Estimates, from a fitted model

# ML-estimated formation energy [eV/atom]
P0.4As0.6I3, -0.13
GaIn2, -0.03
Mn4O11Sc2Te2, -2.27
Ir4Ta, -0.51
I4/m BaAg4, -0.16
Al3Ir, -0.70
CdHFO, -1.67
GdSc2, -0.13